Calculated results with some random noise added

monoclinic hafnium(IV) oxide, Sn–Y complex (Sn_Hf–Y_Hf) by approximate HSE06 (remark: the host may rearrange around Y_Hf(+1)) → binding energy Eb for Fermi level at the host's own trapped hole's level (positive means attraction) 0.27 eV
θ-Al2O3 (C2/m), N on O's site by approximate HSE06 → (+/0) level relative to the valence band maximum 1.4 eV